Within ML-r2SCAN, Zn9Fe3Pt3Au7 [Pmm2] is found to have an estimated energy gap of 0.00 eV.
Within ML-r2SCAN, La2CdHf2O8 [P-4m2] is found to have an electronic dielectric constant of 4.33.
the Co (10-10)/single-layer h-BN junction was studied in ML-r2SCAN+rVV10, where its unrelaxed work of adhesion equals 0.53 J/m2.
Within ML-r2SCAN, Ni3IrGa2 [P2/m, no. 10] is found to have a plasma frequency of 3.96 eV.
Within ML-r2SCAN, Ga2MoO6 [C2] is found to have a static dielectric constant κ of 8.2.
Within ML-HSE06, Bi4In2Se9 (10-10) [P-3c1, no. 165] (from the bulk band edges) is found to have a valence band maximum below the vacuum level of 5.18 eV.
La3BiO6 [R-3] was studied in ML-r2SCAN, where its static dielectric constant κ equals 27.4.
RbLiCdO2 [C2/m, no. 12] was studied in ML-HSE06, where its estimated energy gap equals 2.69 eV.
Within ML-r2SCAN, RbNdO2 [R-3m, no. 166] is found to have an electron band mass of 0.61 mₑ.
Within ML-r2SCAN+rVV10, monolayer WSSe (S side down) on Co(10-10) is found to have an unrelaxed work of adhesion of 1.12 J/m2.
Within ML-HSE06, SrNiSn [C2/m, no. 12] is found to have an estimated energy gap of 0.00 eV.
Within ML-HSE06, SrCaAl2Bi2H2 [P4mm, no. 99] is found to have an estimated energy gap of 0.34 eV.
Within ML-r2SCAN+rVV10, Ag(111) on ReO3(110) (rhenium trioxide structure) (remark: this method failed a lab check) is found to have a W_sep of 0.69 J/m2.
amorphous Nb-Si-Y-O (cation ratio Nb:Si:Y = 48:29:23) was studied in ML-r2SCAN (remark: a learned potential made the glass), where its static dielectric constant ε0 equals 14.4.
The (001) surface of Ca2ZrTiTe2O12 [P21] (from the bulk band edges) was studied in ML-r2SCAN, where its valence band maximum below the vacuum level equals 7.24 eV.
Rh and Al on each other's sites in RhAl3 [I41/acd] (charge: 0) was studied in ML-r2SCAN, where its energy required to interchange two atoms on nearby lattice sites equals 1.80 eV.
aluminum fluoride [C2/m, no. 12] was studied in ML-r2SCAN, where its static dielectric constant κ equals 4.09.
Within ML-r2SCAN+rVV10, hexagonal NbN (10-10)/SrGeTeO6 (11-20) (remark: this method failed a lab check) is found to have a W_sep of 1.26 J/m2.
Within ML-r2SCAN with hybrid band edges, GaN covered by a-Al0.7Zr0.3O1.65 (remark: a learned potential made the glass; this method failed a lab check) is found to have a conduction band offset (Al0.7Zr0.3O1.65 relative to GaN) of 2.24 eV.
Within ML-r2SCAN+rVV10, AgC3O2N4H3 [P-1, no. 2] is found to have a shear modulus G of 9.2 GPa.
Within ML-r2SCAN, Al2O2(SiO3) [Ama2, no. 40] is found to have an electron band mass of 0.49 mₑ.
Within ML-r2SCAN, Sc3Cu2Ga [Cmcm, no. 63] is found to have a shear modulus G of 38.8 GPa.
a-Al2O3 with a Ru3Mn metal gate was studied in ML-r2SCAN (remark: a learned potential made the glass), where its unrelaxed W_sep equals 1.63 J/m2.
a-ZrO2 with a crystalline Cd3NiN4 metal gate was studied in ML-r2SCAN (remark: a learned potential made the glass; this method failed a lab check), where its effective work function (EWF) equals 4.05 eV.
Within ML-r2SCAN+rVV10, (PH4)Cl·3HF [P1] is found to have an electron band mass of 0.82 mₑ.
P63/mmc Ti3Al(0001) on Pnma BaCO3(100), fit 2 was studied in ML-r2SCAN+rVV10 with HSE06 band edges (remark: this method failed a lab check), where its n-type Schottky barrier height equals 1.77 eV.
Mn7ZnN2 (001) [P4/mmm, no. 123] was studied in ML-r2SCAN, where its work function equals 3.92 eV.
Within ML-HSE06+SOC, a GaAsP (P fraction 0.125)/AlAs heterostructure, coherently strained to (110)-oriented GaAs (remark: this method failed a lab check) is found to have a conduction-band offset (AlAs minus GaAs0.875P0.125) of 0.04 eV.
amorphous Mg-Y-Ti-Si-O (cation ratio Mg:Y:Ti:Si = 52:31:9:8) was studied in ML-HSE06 (remark: a learned potential made the glass), where its estimated electronic gap counting tail states equals 4.68 eV.
Within ML-r2SCAN+rVV10 with HSE06 band edges, P63/mmc Sm(0001) on F-43m AlSb(110) (remark: this method failed a lab check; 4f levels left out) is found to have an n-type Schottky barrier height of 0.85 eV.
hexagonal GaN (10-10) grown on SrBiO3 (011) was studied in ML-r2SCAN+rVV10 with HSE06 band edges, where its valence-band offset (GaN minus SrBiO3) equals -0.57 eV.
molybdenum trioxide [R3c, no. 161] was studied in ML-r2SCAN, where its static dielectric constant κ equals 20.3.